Approximate values: calculated results with some random noise added.

For a SrFI/W0.5Mo0.5S2 van der Waals heterostructure, the approximate r2SCAN+rVV10 with HSE06 band edges ΔEc (SrFI relative to Mo0.5W0.5S2) is 2.10 eV.
The ΔEv (GaAs0.4375P0.5Sb0.0625 relative to Al0.8125Ga0.1875As) for the GaAs0.4375P0.5Sb0.0625/Ga0.1875Al0.8125As interface, (001) orientation, at the in-plane lattice constant of GaAs, according to approximate HSE06 + spin-orbit coupling, is about 0.66 eV.
With approximate r²SCAN, the transition level (4+/2+) above Ev for the (Ge_{Al}–N_{O}) defect complex in α-Al2O3 (R-3c) (remark: Ge_Al–N_O(+4) may not be converged) is -0.8 eV.
Turning to Ge in an hcp Co matrix (T = 550 K), the approximate r²SCAN E_seg at the most stable site amounts to -0.04 eV.
Density functional theory with approximate r2SCAN+rVV10 with HSE06 band edges puts the ΔEv (SnSe2 relative to LaOCl) for a LaOCl/SnSe2 van der Waals heterostructure (remark: this method failed a lab check: barrier for holes) at 1.3 eV.
In this work, the migration barrier Em in the [0 0 1] direction for Al migration by the interstitial mechanism in HfO2 (Pca21, polar orthorhombic, charge +1) at the approximate r²SCAN level is 2.0 eV.
The approximate r²SCAN functional places the ΔEm for 3D migration for interstitial hydrogen (H_{i}) diffusion in CaF2 (Fm-3m, fluorite-type, q = -1) at about 0.02 eV.
The approximate r2SCAN (Ansatz, on VASP's structure) functional places the segregation energy with respect to a bulk site for substitutional As on Si site 2 (1 Ti and 4 Si neighbors) in layer 2 of the a-Ti0.50Si0.50/Si interface (sample 26) at about -0.22 eV.
The acceptor level (0/1-) above Ev obtained with approximate PBE0 for the (Al_{Si}–Zr_{Si}) defect complex in low quartz (SiO2) is about 2.2 eV.
